Hg0.125Cd0.875Te/Hg0.375Cd0.625S0.3125Te0.6875 heterojunction, pseudomorphic on Hg0.25Cd0.75Te(001); ML-HSE06+SOC (remark: this method failed a lab check); conduction band step from the first layer to the second layer: -0.5 eV